ML-DFT (r2SCAN) predicts that CrTiTaO6 [P213, No. 198] has an optical dielectric constant calculated with r2SCAN of 5.9.

ML-hybrid DFT (HSE06) gives NaLi4TaO5 [R3m, No. 160] an ε_inf of 3.1.

ML-DFT (r2SCAN) gives Sr5Nb4O15 [C2, No. 5] an ε_inf of 4.5.

ML-DFT (r2SCAN) gives Ba2NbO(SbO4)2F [P21] an ε_inf of 3.8.

ML-DFT (r2SCAN) predicts that Be2Al8SiO16 [R3m] has an ε_inf of 2.9.

ML-DFT (r2SCAN) gives HgZn5O6 [P31m, No. 157] an optical dielectric constant calculated with r2SCAN of 5.6.

ML-hybrid DFT (HSE06) predicts that YAg7Al6O14 [R-3] has an ε_inf of 4.6.

ML-DFT (r2SCAN) predicts that NaLiNb14O24 [P1, No. 1] has an optical dielectric constant calculated with r2SCAN of 10.

ML-hybrid DFT (HSE06) gives Ca3Fe2Ge3Te12 [P1, No. 1] an ε_inf of 11.

ML-r2SCAN+U and HSE06 predicts that AlCo3Te2O9 [P-4] has an ε_inf of 3.8.

ML-DFT (r2SCAN) predicts that Li6TmAg13Te9S2 [P-3m1, No. 164] has an ε_inf of 9.

ML-hybrid DFT (HSE06) gives Ba4Bi2O9 [P63/mmc, No. 194] an ε_inf of 3.8.

ML-HSE06, on the structure from r2SCAN+U gives Fe8AsP7O32 [Pm] an ε_inf of 3.4.

ML-DFT (r2SCAN) gives Sr3La2MgSi2N7 [P-1] an ε_inf of 6.4.

ML-DFT (r2SCAN) gives Ba2Cd2In6HgSe20 [Pmmm, No. 47] an optical dielectric constant calculated with r2SCAN of 7.6.

ML-DFT (r2SCAN) predicts that La2HfTiO7 [Ima2, No. 46] has an ε_inf of 4.7.